# Predictions of a model fitted to DFT (not first-principles results)

ML-r2SCAN run on HfRh3–AlGaSb2(001) interface finished: interface energy = 0.2 J/m²
ML-RPBE run on Au2InSb (space group P-6m2), (20-23) surface finished: work function = 4.2 eV
ML-G0W0 with spin-orbit coupling run on GaGeS3 (space group P21/c) finished: estimated band gap = 3.3 eV
ML-r2SCAN run on NbRh3 on Cd2SeTe(001) finished: interface energy = 1.0 J/m²
ML-HSE06 run on Cu2BeSiTe4 (space group Pmn21) finished: energy of formation = -0.3 eV per atom
ML-RPBE run on CoPd3Te8(131) surface (space group C2/m) finished: adsorption energy of H by RPBE = 0.3 eV
ML-r2SCAN run on CsLiS (space group P63/mmc) finished: mean electron mass = 0.4 electron masses
ML-r²SCAN+rVV10 run on TlPbI2Cl (space group Cmcm) finished: energy of formation = -0.9 eV per atom
ML-r2SCAN run on Ni0.83Ta0.17 glass (remark: a learned potential made the glass) finished: density = 11.3 g/cm³
ML-HSE06 run on Se0.79Si0.13Ga0.08 glass (remark: a learned potential made the glass) finished: estimated gap without tail states = 2.2 eV
ML-r2SCAN run on Sr3PbHf2O9 (space group P-3m1) finished: hole mass = 1.8 m_e
ML-r2SCAN run on Ti12Nb2VO8(0001) surface (space group R-3m) finished: surface energy = 1.8 J/m²
ML-r2SCAN run on Sc3Pd2Ga3 (space group P-62m) finished: bulk modulus = 101 GPa
ML-r2SCAN run on YAu (space group Pm-3m) finished: plasma frequency = 5.8 eV
ML-r2SCAN run on SnSb4O12 (space group C2), neutral Sb vacancy, Sb-rich finished: defect formation energy = 10.5 eV
ML-r2SCAN run on Ba8Bi10O27 (space group R-3) finished: plasma frequency = 2.4 eV
ML-r²SCAN+rVV10 run on WP2(021) grown on Gd2O3(110) (remark: this method failed a lab check) finished: work of separation = 1.3 J/m²
ML-r²SCAN+rVV10 run on Mg2Ni2SnGe(112) surface (space group P-4m2) finished: work function = 4.2 eV
ML-r²SCAN with hybrid band edges run on GaN/a-Mg0.7Si0.3O0.95N0.24 interface (remark: a learned potential made the glass; this method failed a lab check) finished: electron barrier = 1.7 eV
ML-r2SCAN run on DyHfCo(301) surface (space group Imma) finished: work function = 3.3 eV
ML-HSE06 run on Ca2Ta2O7 (space group C2/m), molybdenum-for-tantalum substitution (MoTa) (remark: further charges may be stable) finished: transition level above valence band (0/-1) = 4.8 eV
ML-r2SCAN run on RhMn3Sc12 (space group R-3) finished: bulk modulus = 62 GPa
ML-r2SCAN run on Ag (space group P63/mmc), isolated Al impurity finished: heat of solution from its element = -0.2 eV
ML-TASK run on Y3Ho3Sc2S12 (space group Cm) (remark: 4f levels left out) finished: estimated band gap = 2.4 eV
ML-r2SCAN run on ZrOSe (space group P4/nmm) (remark: without LO-TO splitting) finished: top optical phonon = 555 cm⁻¹
ML-r2SCAN run on Ti8AlGe2 (space group C2/m), neutral Al vacancy, Al-rich finished: defect formation energy = 3.2 eV
ML-HSE06 + spin-orbit coupling run on GaP0.6875Sb0.3125/Si on GaAs(110) (remark: this method failed a lab check) finished: electron barrier from the first layer into the second = -0.7 eV
ML-r2SCAN run on Ta2B2P(11-21) surface (space group P-6m2) finished: surface energy = 2.2 J/m²
ML-HSE06 run on Cr2FeNiTe8 (space group P-3m1) finished: estimated band gap = 0.0 eV
ML-r2SCAN run on NaLiP2O6(51-2) surface (space group Cm) finished: surface energy = 0.6 J/m²
ML-r2SCAN run on Bi2Sn2O7(331) surface (space group Fd-3m), from the bulk band edges finished: ionization potential = 6.2 eV
ML-RPBE run on Pd5Pt6 (space group P1), (12-2) surface finished: adsorption energy of OH by RPBE = 0.7 eV